Machine-learning estimates, not calculations

compound	space group	case	functional	remark	result
β-Ga2O3	C2/m	Al on Ga's site next to P on Ga's site	ML-HSE06	shallow levels aren't counted	transition level above valence band (+2/0) 3.69 eV
bixbyite yttrium oxide	-	interstitial Cl diffusion, -1 charge state	ML-predicted r²SCAN	-	migration barrier 1.62 eV
θ-alumina	-	interstitial N diffusion, +3 charge state	ML-HSE06	-	migration barrier 1.3 eV
magnesium oxide (MgO)	-	(S_{O} + Sb_{Mg}) complex	ML-predicted HSE06	shallow levels aren't counted	transition level below conduction band (+2/+1) 3.57 eV
ZrO2	P21/c	Ti migration by the interstitial mechanism, monoclinic, charge +3	ML-r²SCAN	-	migration barrier 2.41 eV
IGZO (InGaZnO4)	P2/m	(Nb_{Zn} + W_{In}) complex, compositionally ordered alloy	surrogate HSE06	-	binding energy (positive if they attract) (Nb_Zn(+2) + W_In(+2) → Nb_Zn–W_In(+4)) -0.89 eV
indium phosphide (InP)	-	(Ga_{P} + C_{i}) complex	ML-HSE06	-	binding energy (positive if they attract) (Ga_P(-1) + C_i(0) → Ga_P–C_i(-1)) 1.13 eV
aluminum nitride (AlN)	-	(Si_{Al} + C_{i}) complex	ML-estimated HSE06	shallow levels aren't counted	transition level above valence band (+1/0) 2.91 eV